Estimated by a model fitted to DFT

Fm-3m HoTe(100) on Cmc21 Gd3GaO6(110) / surrogate r2SCAN+rVV10 (remark: this method failed a lab check: work of separation) / work of separation: 0.93 J m-2
Pm-3m Sr3SnO(100) on Pm-3n Nb3Au(110) / surrogate r2SCAN+rVV10 / work of separation: 2.09 J m-2
SiO2(001) (I-42d)/Ca3BiN(100) (Pm-3m) interface / surrogate r2SCAN+rVV10 / work of separation: 3.16 J m-2
HfRu(110) (Pm-3m)/BeO(11-20) (P63mc) interface / surrogate r2SCAN+rVV10 (remark: this method failed a lab check: work of separation) / work of separation: 1.03 J m-2
TmTl(111) (Pm-3m)/Ag(111) (Fm-3m) interface / surrogate r2SCAN+rVV10 / work of separation: 1.86 J m-2
Mo5Si3(110) (I4/mcm)/ScPt3(111) (Pm-3m) interface / surrogate r2SCAN+rVV10 / work of separation: 4.08 J m-2
GaP(110) (F-43m)/NaCl(110) (Fm-3m) interface / surrogate r2SCAN+rVV10 / work of separation: 0.73 J m-2
NbAu2(11-20) (P6/mmm)/ZnSiAs2(110) (I-42d) interface / surrogate r2SCAN+rVV10 (remark: this method failed a lab check: work of separation) / work of separation: 1.99 J m-2
I4/m Hf5Te4(100) on Fm-3m ZrB12(110) / surrogate r2SCAN+rVV10 / work of separation: 1.99 J m-2
CoAl(110)/OsB2(110) stack / surrogate r2SCAN+rVV10 (remark: this method has passed no lab check, and failed one on pairs that react) / work of separation: 4.09 J m-2
HoMg(110) (Pm-3m)/Ti2Se(010) (Pnnm) interface / surrogate r2SCAN+rVV10 / work of separation: 2.41 J m-2
Hf2Te(100) (C2/m)/Nb5N6(10-10) (P63/mcm) interface / surrogate r2SCAN+rVV10 / work of separation: 2.46 J m-2
CuAl2(110) (I4/mcm)/InP(111)A (F-43m) interface / surrogate r2SCAN+rVV10 (remark: this method failed a lab check: work of separation) / work of separation: 1.69 J m-2
MgBr2(0001) (P-3m1)/AgGaS2(110) (I-42d) interface / surrogate r2SCAN+rVV10 / work of separation: 0.17 J m-2
Rh(100) (Fm-3m)/BaI2(101) (Pnma) interface / surrogate r2SCAN+rVV10 (remark: this method failed a lab check: work of separation) / work of separation: 1.12 J m-2
Rh(111)/HfSi2(101) stack / surrogate r2SCAN+rVV10 (remark: this method has passed no lab check, and failed one on pairs that react) / work of separation: 4.59 J m-2
Os(10-11) (P63/mmc)/ErMg(110) (Pm-3m) interface / surrogate r2SCAN+rVV10 / work of separation: 4.18 J m-2
La(111)/polar orthorhombic hafnia-structured ZrO2(210) stack / surrogate r2SCAN+rVV10 (remark: this method failed a lab check: a work of adhesion's change between two substrates) / work of separation: 1.83 J m-2
P42/mnm V8N(110) on F-43m LuNiSb(110) / surrogate r2SCAN+rVV10 (remark: this method failed a lab check: work of separation) / work of separation: 2.95 J m-2
TaIrTe4(001) (Pmn21)/Li3N(11-20) (P6/mmm) interface / surrogate r2SCAN+rVV10 (remark: this method failed a lab check: work of separation) / work of separation: 0.98 J m-2
YSi2(11-20) (P6/mmm)/Ni3Sn4(100) (C2/m) interface / surrogate r2SCAN+rVV10 / work of separation: 2.56 J m-2
TlF(100) (Pbcm)/NiSi3P4(100) (I-42m) interface / surrogate r2SCAN+rVV10 / work of separation: 0.27 J m-2
Nb5Se4(110) (I4/m)/RhSi(110) (P213) interface / surrogate r2SCAN+rVV10 / work of separation: 1.33 J m-2
Hf5Al3N(0001) (P63/mcm)/Si(111) (Fd-3m) interface / surrogate r2SCAN+rVV10 (remark: this method failed a lab check: work of separation) / work of separation: 3.69 J m-2